Estimates, from a fitted model

For each compound: ML-estimated highest phonon frequency [cm-1]; ML-estimated volume per atom [Å³]; ML-estimated formation enthalpy [eV/atom]
Cs2MnCl4 (P4/mmm) | 250, 32, -2.1
Ta2Mo2S4.4O6.6 | 874, 18.9, -1.8
Tb2Fe2WO9 | 826, 11.9, -2.7
ErAgS<sub>2</sub> | 290, 22, -1.5
EuPSe<sub>4</sub> | 445, 27, -0.9
RbSeCP | 1605, 28, -0.25
Cs(MnAs)<sub>2</sub> | 256, 26, -0.53
RbTm2Si3NO8 | 1125, 14.0, -3.2
BH<sub>2</sub>O<sub>2</sub>NF<sub>4</sub> | 3005, 10.9, -1.6
K<sub>2</sub>CaRe<sub>2</sub>H<sub>18</sub> | 2041, 10.9, -0.21
SrFeTeO (P6<sub>3</sub>mc) | 576, 23, -1.7
GdC<sub>6</sub> | 1594, 10.5, -0.12
CdCo | 234, 16.0, 0.12
Ba<sub>2</sub>PN<sub>3</sub> | 1055, 17.1, -1.2
CuO<sub>2</sub>I | 696, 17.4, -0.60
TbSmIrO<sub>5</sub> | 703, 13.2, -2.7
Rh<sub>2</sub>GeO<sub>4</sub> | 748, 10.9, -1.3
Li<sub>0.75</sub>Na<sub>0.25</sub>CrO<sub>2</sub> | 615, 9.1, -2.4
LiPtC<sub>2</sub> | 1925, 13.2, 0.01
Na2P4PtO12 | 1230, 13.5, -2.2
AlAs<sub>3</sub>O<sub>9</sub> | 1048, 13.3, -1.8
Ba2KIO6 | 722, 16.1, -2.1
chalcopyrite ZnSiSb<sub>2</sub> | 354, 27, -0.06
FeO<sub>5</sub>Sr<sub>2</sub>Ti | 744, 12.7, -2.9
ErCd | 116, 25, -0.39
Nd<sub>0.2</sub>Sr<sub>0.8</sub>CoO<sub>3</sub> | 658, 11.6, -2.1
SmVS<sub>4</sub> | 467, 22, -1.4
SbSe | 199, 27, -0.23
HoH5O8F6 | 2513, 11.6, -1.2
Cu<sub>0.6</sub>Eu<sub>0.4</sub>Te<sub>2</sub>Br | 210, 30, -0.71
Ca<sub>0.64</sub>Sr<sub>0.36</sub>CuO<sub>2</sub> | 602, 12.7, -2.0
Cu<sub>3</sub>Bi<sub>2</sub>Ta<sub>8</sub>O<sub>26</sub> | 891, 12.0, -2.5